Surrogate-model predictions

α-Al2O3, substitutional Sn on the Al site as a nearest neighbour of a single O vacancy by ML-estimated HSE06 => binding energy (positive if they attract) (Sn_Al(+1) + v_O(+2) → Sn_Al–v_O(+3)) -0.83 eV
α-quartz SiO2, Ga on Si's site next to interstitial H by surrogate HSE06 => binding energy with pair and constituents neutral 6 eV